Estimates, from a fitted model

# ML-estimated bandgap [eV]; ML-estimated room-temperature thermal conductivity [W/m·K]; ML-estimated volume per atom [Å³]; ML-estimated Debye temperature θ_D [kelvin]
AgHg0.6Mn1.4InSe4 = 1.5 0.83 26 170
Se0.15Ag2.85Te2Au = 0.52 0.260 23 130
GaRbTe2 = 1.7 1.16 35 150
In1.8Ag2GeBi0.2S6 = 2.2 0.61 23 210
CuMg2P2O8 (P-1) = 3.3 3.97 11.2 530
HgSi14S (Pnma) = 0.9 6.4 20 470
Mn0.92Cd0.08Te = 1.7 1.69 27 190
Ta3Sr2KO10 = 3.8 2.06 14.2 400
Mo4CuH2IBr4 = 1.6 1.46 22 170
AgBi0.8Er0.2Se2 = 0.52 0.384 25 170
Ba0.8Eu3.2Sb3S8Cl = 1.5 0.79 26 230
Cu0.475Ag0.025GePb1.75S4 = 1.6 0.60 24 200
Y3GaFeS7 = 1.5 1.48 20 310
Fe3TeO6 = 2.3 3.21 12.3 410
Na0.92Cu0.08In5S8 = 2.1 2.03 23 250
Sr2FeSnAsO3 = 0.59 1.79 17.5 310
EuRb3Br6 = 2.5 0.87 40 120
ErRb3Ge2O7 = 4.9 1.55 17.5 310
La3.22Sc0.78S6 = 2.1 1.30 24 300
Sn0.07Cd0.93Br2 = 4.1 0.97 29 150
Sb0.06Bi2.94InSn2Se8 = 0.64 0.60 28 180
Rb3Cd2Br7 = 4.0 0.56 34 140
AlTaO3 = 2.0 8.8 10.0 570
CuIn0.33Ga0.67S2 = 2.0 3.20 19.6 320
SiSbSe3 = 1.2 1.15 26 200
Ca6SO8 = 5.1 3.40 14.1 530
In2AgS4 = 1.7 1.75 22 210
CsGaSn2S6 = 2.8 0.93 27 210
Zr0.25Ti0.75O3 (P21/m) = 3.1 3.39 11.8 500
GaH12C26Se12Br4O2 = 1.6 2.54 16.3 190
Cu2TiCs2S4 = 2.3 1.12 25 240
Sb5IO6.75S0.25 = 2.5 1.20 19.4 210